These calculated values have been blurred a little, so none is exact.

Checked the approximate DFT-HSE06 binding energy (positive if they attract) (Fermi level at the conduction band's bottom) for the aluminum-tantalum pair (Al(Zr)–Ta(Zr)) in m-ZrO2 and got 0.17 eV.
Approximate DFT-HSE06 | the silicon-titanium pair (Si(N)–Ti(Si)) in beta-Si3N4 | binding energy (positive if they attract) (Si_N(-1) + Ti_Si(-1) → Si_N–Ti_Si(-2)) | -0.3 eV
This section concerns the silver-hydrogen pair (Ag(Zn)–H(i)) in B4 ZnO, whose binding energy (positive if they attract) (Ag_Zn(0) + H_i(+1) → Ag_Zn–H_i(+1)) in approximate DFT-r2SCAN is about 1.0 eV.
With the approximate PBE0 functional, the binding energy (positive if they attract) (N_O(-1) + v_O(-1) → N_O–v_O(-2)) for the nitrogen-vacancy pair (N(O)–V(O)) in sinoite (Si2N2O) works out to about -0.11 eV.
Evaluating the binding energy (positive if they attract) (Fermi level at the valence band's top) for Mn on Ga's site next to Sn on Ga's site in wurtzite GaN (P63mc) with approximate DFT-HSE06 gives -0.7 eV.
For the aluminum-calcium pair (Al(Hf)–Ca(Hf)) in monoclinic HfO2, the binding energy (positive if they attract) (Al_Hf(-1) + Ca_Hf(-2) → Al_Hf–Ca_Hf(-3)) at the approximate PBE0 level of theory is -0.30 eV.
Approximate PBE0 predicts the binding energy (positive if they attract) (Ga_Hf(+1) + Y_Hf(+1) → Ga_Hf–Y_Hf(+2)) for the gallium-yttrium pair (Ga(Hf)–Y(Hf)) in monoclinic ordered Hf0.5Zr0.5O2 (Pc, No. 7, alloy with ordered site occupancy) (remark: the host may rearrange around Ga_Hf–Y_Hf(+2); the host may rearrange around Ga_Hf(+1); the host may rearrange around Y_Hf(+1)) to be 0.7 eV.
Modelling the calcium-vacancy pair (Ca(Al)–V(Al)) in α-Al2O3 (R-3c, No. 167) (remark: Ca_Al–v_Al(-1) can rearrange into a lower defect; Ca_Al–v_Al can rearrange into a lower defect; v_Al can rearrange into a lower defect) with approximate DFT-r2SCAN, one finds that the binding energy (positive if they attract) (Ca_Al(-1) + v_Al(0) → Ca_Al–v_Al(-1)) is about 0.27 eV.
Note that the approximate PBE0 binding energy (positive if they attract) (Cl_O(+1) + Ta_Zr(+1) → Cl_O–Ta_Zr(+2)) for the chlorine-tantalum pair (Cl(O)–Ta(Zr)) in baddeleyite (ZrO2) is about -0.15 eV.
System: the fluorine-fluorine pair (F(O)–F(O)) in baddeleyite (ZrO2); functional: approximate DFT-r2SCAN; binding energy (positive if they attract) (F_O(+1) + F_O(+1) → F_O–F_O(+2)): about 0.13 eV.
Using approximate DFT-HSE06, we find that the binding energy (positive if they attract) (Fermi level at the conduction band's bottom) for the germanium-fluorine pair (Ge(Si)–F(i)) in 4H-SiC is about 0.14 eV.
Our approximate DFT-HSE06 estimate of the binding energy (positive if they attract) (Fermi level at mid-gap) for the silicon-oxygen pair (Si(C)–O(i)) in 4H-SiC is 0.61 eV.
Approximate DFT-HSE06 binding energy (positive if they attract) (Li_Al(-1) + Zn_Al(-1) → Li_Al–Zn_Al(-2)) for Li on Al's site next to Zn on Al's site in wurtzite AlN (P63mc): -0.2 eV.
Evaluating the binding energy (positive if they attract) (Fermi level at the valence band's top) for the fluorine-indium pair (F(O)–In(Sn)) in alpha-SnO with approximate DFT-HSE06 gives 0.6 eV.
For C on O's site next to Y on Zr's site in HfZrO4 (Pc, an ordered alloy), approximate DFT-HSE06 gives the binding energy (positive if they attract) (Fermi level at the conduction band's bottom) as -1.19 eV.
The value we adopt for the approximate PBE0 binding energy (positive if they attract) (S_O(-1) + Ta_Hf(-1) → S_O–Ta_Hf(-2)) of the sulfur-tantalum pair (S(O)–Ta(Hf)) in monoclinic HfO2 (P2_1/c, No. 14) (remark: some electrons of S_O–Ta_Hf(-2) may be the host's own; a level of S_O–Ta_Hf may be missing) is 0.7 eV.
